{"compound": "amorphous Nb0.74Pb0.26O2.11", "method": "ML-r2SCAN+rVV10", "remark": "a learned potential made the glass", "average cation coordination number": 5.68}
{"compound": "amorphous P61Cu39 oxynitride with 36% N", "method": "ML-r2SCAN+rVV10", "remark": "a learned potential made the glass", "average cation coordination number": 4.26}
{"compound": "amorphous P0.55Nb0.45O2.5", "method": "ML-r2SCAN+rVV10", "remark": "a learned potential made the glass", "average cation coordination number": 4.75}
{"compound": "amorphous SiCaBAlOxNy (Si:Ca:B:Al = 46:25:15:14, O:N = 66:34)", "method": "ML-r2SCAN+rVV10", "remark": "a learned potential made the glass", "average cation coordination number": 4.39}
{"compound": "amorphous Te43As36In21 oxide", "method": "ML-r2SCAN+rVV10", "remark": "a learned potential made the glass", "average cation coordination number": 4.47}
{"compound": "amorphous Te0.8Al0.2O1.9", "method": "ML-r2SCAN+rVV10", "remark": "a learned potential made the glass", "average cation coordination number": 4.05}
{"compound": "amorphous Si0.61K0.21P0.15Ge0.03O1.76", "method": "ML-r2SCAN+rVV10", "remark": "a learned potential made the glass", "average cation coordination number": 4.63}
{"compound": "amorphous Si0.51La0.49O1.75", "method": "ML-r2SCAN+rVV10", "remark": "a learned potential made the glass", "average cation coordination number": 5.63}
{"compound": "amorphous SiMgOxNy (Si:Mg = 76:24, O:N = 89:11)", "method": "ML-r2SCAN+rVV10", "remark": "a learned potential made the glass", "average cation coordination number": 4.14}
{"compound": "amorphous Si65Al35 oxynitride with 20% N", "method": "ML-r2SCAN+rVV10", "remark": "a learned potential made the glass", "average cation coordination number": 4.09}
{"compound": "amorphous Si62P38 oxynitride with 52% N", "method": "ML-r2SCAN+rVV10", "remark": "a learned potential made the glass", "average cation coordination number": 4.00}
{"compound": "amorphous Al0.64Zr0.24Ti0.12O1.68", "method": "ML-r2SCAN+rVV10", "remark": "a learned potential made the glass", "average cation coordination number": 5.21}
{"compound": "amorphous Ta0.68La0.17Si0.15O2.255", "method": "ML-r2SCAN+rVV10", "remark": "a learned potential made the glass", "average cation coordination number": 5.70}
{"compound": "amorphous Ta0.28Si0.28Lu0.28Sr0.16O1.84", "method": "ML-r2SCAN+rVV10", "remark": "a learned potential made the glass", "average cation coordination number": 5.61}
{"compound": "amorphous La0.39Ti0.37Hf0.24O1.805", "method": "ML-r2SCAN+rVV10", "remark": "a learned potential made the glass", "average cation coordination number": 6.42}
{"compound": "amorphous B0.41Zn0.41Y0.18O1.295", "method": "ML-r2SCAN+rVV10", "remark": "a learned potential made the glass", "average cation coordination number": 4.30}